Output of a DFT surrogate for real and hypothetical materials (not calculations).

At the ML-r2SCAN+rVV10 level, silicon phosphorus oxynitride glass (P/(Si+P) = 0.04, N/(N+O) = 0.3) (remark: a learned potential made the glass) shows a mean bond length of 1.664 Å. According to ML-r2SCAN+rVV10, amorphous Ge18As4Se78 (remark: a learned potential made the glass) has a mean bond length of 2.379 Å. According to ML-r2SCAN+rVV10, amorphous As24Ge19S18Se39 (remark: a learned potential made the glass) has a mean bond length of 2.374 Å. According to ML-r2SCAN+rVV10, amorphous Hf86Zr12Co2 oxide (remark: a learned potential made the glass) has a mean bond length of 2.110 Å. At the ML-r2SCAN+rVV10 level, silicon strontium oxynitride glass (Sr/(Si+Sr) = 0.1, N/(N+O) = 0.13) (remark: a learned potential made the glass) shows a mean bond length of 1.795 Å. At the ML-r2SCAN+rVV10 level, Nb0.41Ti0.37Hf0.22O2.21 glass (remark: a learned potential made the glass) shows a mean bond length of 1.989 Å. At the ML-r2SCAN+rVV10 level, Ge0.59Ga0.31In0.1O1.79 glass (remark: a learned potential made the glass) shows a mean bond length of 1.860 Å. According to ML-r2SCAN+rVV10, Ga0.52Sn0.32Si0.16O1.74 glass (remark: a learned potential made the glass) has a mean bond length of 1.924 Å. According to ML-r2SCAN+rVV10, Sn0.61In0.23Al0.16O1.8 glass (remark: a learned potential made the glass) has a mean bond length of 2.055 Å. At the ML-r2SCAN+rVV10 level, amorphous Ni58Te31Nb11 oxide (remark: a learned potential made the glass) shows a mean bond length of 1.989 Å. At the ML-r2SCAN+rVV10 level, lanthanum silicon aluminum oxynitride glass (Si/(La+Si+Al) = 0.09, Al/(La+Si+Al) = 0.06, N/(N+O) = 0.18) (remark: a learned potential made the glass) shows a mean bond length of 2.400 Å. At the ML-r2SCAN+rVV10 level, Ni0.42Zr0.14As0.38Sb0.06 glass (remark: a learned potential made the glass) shows a mean bond length of 2.571 Å. At the ML-r2SCAN level, Co0.17Zn0.12B0.71 glass (remark: a learned potential made the glass) shows a mean bond length of 2.158 Å. According to ML-r2SCAN+rVV10, amorphous Ba57Si36Al7 oxide (remark: a learned potential made the glass) has a mean bond length of 2.436 Å. According to ML-r2SCAN+rVV10, silicon-hydrogen glass (89 at.% Si and 11 at.% H, 2.630 g/cc) (remark: a learned potential made the glass) has a mean bond length of 2.299 Å. According to ML-r2SCAN+rVV10, titanium boron bismuth oxynitride glass (B/(Ti+B+Bi) = 0.11, Bi/(Ti+B+Bi) = 0.06, N/(N+O) = 0.5) (remark: a learned potential made the glass) has a mean bond length of 2.003 Å. According to ML-r2SCAN+rVV10, amorphous Zr52Al34Hf14 oxide (remark: a learned potential made the glass) has a mean bond length of 2.043 Å. According to ML-r2SCAN+rVV10, Sn0.42Ga0.39Al0.12Zn0.07O1.67 glass (remark: a learned potential made the glass) has a mean bond length of 1.978 Å. At the ML-r2SCAN+rVV10 level, Mg0.4Sb0.38Te0.22 glass (remark: a learned potential made the glass) shows a mean bond length of 2.766 Å. According to ML-r2SCAN+rVV10, amorphous Al53Sr29W18 oxide (remark: a learned potential made the glass) has a mean bond length of 2.115 Å. At the ML-r2SCAN+rVV10 level, Zr0.39Hf0.29Mg0.22B0.1O1.73 glass (remark: a learned potential made the glass) shows a mean bond length of 2.066 Å. At the ML-r2SCAN+rVV10 level, amorphous Ti67N13Si12B8 oxide (remark: a learned potential made the glass) shows a mean bond length of 1.835 Å. At the ML-r2SCAN+rVV10 level, amorphous Zr59Sr41 oxynitride with 20% N (remark: a learned potential made the glass) shows a mean bond length of 2.319 Å. At the ML-r2SCAN+rVV10 level, La0.58Zn0.42O1.29 glass (remark: a learned potential made the glass) shows a mean bond length of 2.313 Å. At the ML-r2SCAN level, Co0.53Mn0.25B0.22 glass (remark: a learned potential made the glass) shows a mean bond length of 2.443 Å. According to ML-r2SCAN+rVV10, Ti0.53Bi0.24Ge0.23O1.88 glass (remark: a learned potential made the glass) has a mean bond length of 2.012 Å. At the ML-r2SCAN+rVV10 level, Ge0.26Te0.34Se0.4 glass (remark: a learned potential made the glass) shows a mean bond length of 2.508 Å. According to ML-r2SCAN, amorphous B80Fe20 (remark: a learned potential made the glass) has a mean bond length of 2.091 Å. According to ML-r2SCAN+rVV10, Al0.7Mg0.21Zr0.09O1.44 glass (remark: a learned potential made the glass) has a mean bond length of 1.887 Å. According to ML-r2SCAN+rVV10, Ga0.29Zr0.11C0.38F0.22 glass (2.777 g/cc) (remark: a learned potential made the glass) has a mean bond length of 1.937 Å. At the ML-r2SCAN+rVV10 level, amorphous In44Mg31Si25 oxide (remark: a learned potential made the glass) shows a mean bond length of 2.014 Å. According to ML-r2SCAN+rVV10, Sn0.38Ga0.31Lu0.18Si0.13O1.75 glass (remark: a learned potential made the glass) has a mean bond length of 2.014 Å.